Predictions of a model fitted to DFT (not simulated directly):

ML-r2SCAN+U run on NdLa3Ga4O12 [Im-3] finished: volume per atom = 11.8 Å³ per atom
ML-HSEsol run on ScCd8Sn7Sb16 [I-4] finished: volume per atom = 34.0 Å³ per atom
ML-r²SCAN run on Cr5Pt4 [P321, no. 150] finished: volume per atom = 14.6 Å³ per atom
ML-r²SCAN run on Ba2Ca2Mn3Sn10Ru3 [P4mm] finished: volume per atom = 24.7 Å³ per atom